Compound; Symmetry; Method; Electronic permittivity
SrNa6F8; R-3; ML-HSE06; 1.87